film of orthorhombic GeAsSe(001) on trigonal GeO2(10-11) by ML-r2SCAN+rVV10 with HSE06 band edges => valence offset (film less substrate) 2.71 eV
Al-Zr-Hf-O-N glass (cation ratio Al:Zr:Hf = 54:38:8, N/(N+O) = 0.5) by ML-r2SCAN+rVV10 (remark: a learned potential made the glass) => formation energy -2.41 eV/atom
Sr3IrO6 in C2/m, (001) surface, from the bulk band edges by ML-HSE06 hybrid DFT => ionization energy 3.71 eV
Ba2GeTe2Se2 in No. 11, I at the Te position by ML-r2SCAN+rVV10 with HSE06 band edges (remark: further charges may be stable) => transition level above valence band (+1/0) 1.01 eV
a-ZrO2 covered by Tc3Pt, interfacial oxygen 7 nm⁻² by ML-r2SCAN meta-GGA (remark: a learned potential made the glass; this method failed a lab check) => effective work function 5.23 eV
Zn2V2O7 in C2/c, Sn on V's site by an ML model of the study of a defect (r2SCAN, against HSE06's band edges, with one trapped carrier's self-interaction removed) (remark: further charges may be stable) => defect's formation energy in mid-gap, under the growth that favours it 2.16 eV
PbTeSiSrOx glass (Pb:Te:Si:Sr = 52:23:19:6) by ML-r2SCAN+rVV10 (remark: a learned potential made the glass) => density 6.60 g/cm³
intermetallic Y6Zn4Cu3Pd3 in No. 6 by ML-r2SCAN meta-GGA => bulk modulus 83 GPa
Fe3In8SrBa4Si8 in No. 164 by ML-r2SCAN meta-GGA => plasma frequency 2.07 eV
Li5NAt2 in No. 71 by ML-r2SCAN meta-GGA => bulk modulus 23.2 GPa
K2CaTe2O6 in No. 166 by ML-r2SCAN meta-GGA => estimated band gap 4.08 eV
Cr2TiO8 (chromium titanium oxide) in No. 15 by ML-r2SCAN+rVV10 => hole mass 6.1 m_e
Na2PdH4 in P4/mmm, (110) surface by ML-r2SCAN meta-GGA => ionization energy 4.55 eV
Rb5ScO4 (rubidium scandium oxide) in No. 59 by ML-r2SCAN meta-GGA => shear modulus 10.2 GPa
KCuPtS3 (potassium copper platinum sulfide) in No. 162, (2-1-12) slab by ML-r2SCAN+rVV10 => ionization energy 4.40 eV
zirconium titanium hafnium oxide glass (Zr0.48Ti0.28Hf0.24O2) by ML-r2SCAN+rVV10 (remark: a learned potential made the glass) => formation energy -3.59 eV/atom